According to ML-DFT-HSE06, La2CoO3(SO4) (Pbcm) has a sub-bandgap reflectance of 0.087.